Estimates from a network trained on simulations (not simulated directly):

compound, space group, functional, hole effective mass [m_0]
Na2Pb3CeS6, C2/m, ML-r2SCAN+rVV10, 0.87